In place of calculations or measurements, all entries below give a machine-learned model's estimate of what the named method would yield. Some random noise has been added.

We consider Re-ended ReB2(0001) (rhenium diboride structure) covered first with Si at a dose of 5.9e14 cm^-2 and then with Au(111) (remark: this method has passed no lab check, and failed one on pairs that react), for which the ML-estimated r2SCAN+rVV10 work of separation is about 3.0 J/m2.
Property: relaxed film-substrate work of separation; system: an interface holding H at a dose of 2.1e14 cm^-2 between Mo(110) and rock salt-type TaN(001) (remark: this method has passed no lab check, and failed one on pairs that react); ML-estimated r2SCAN+rVV10 value: 3.43 J/m².
Using ML-estimated r2SCAN+rVV10, we find that the interfacial work of separation for Sn(100)/Co2Si-type Ni2Si(210) with 8.9 B atoms per square nanometre between film and substrate (remark: this method has passed no lab check, and failed one on pairs that react) is 1.5 J/m2.
With ML-estimated r2SCAN+rVV10, the relaxed separation energy per unit area for a layer of Ag(111) on a substrate of OsB2(210) (ruthenium diboride structure) with B at an areal density of 13.8 nm^-2 sandwiched between them (remark: this method has passed no lab check, and failed one on pairs that react) is 1.8 J/m².
The relaxed separation energy per unit area for the Cu(001)/anti-anatase-type Mo2N(001) interface after the addition of F impurities at 1.3e15 cm⁻² (remark: not checked against measurements), according to ML-estimated r2SCAN, is 1.4 J/m2.
Within ML-estimated r2SCAN, the work of separation for the TiN(001)-on-Al-ended V2AlC(0001) (211 MAX structure) interface carrying 10.4 B atoms per square nanometre (remark: not checked against measurements) comes to 1.5 J/m².
The value we adopt for the ML-estimated r2SCAN+rVV10 relaxed interfacial work of separation of NiAl(110)/Ni2Si(210) (Co2Si structure) with 1.1e15 atoms/cm² of O between film and substrate (remark: this method has passed no lab check, and failed one on pairs that react) is 0.8 J/m2.
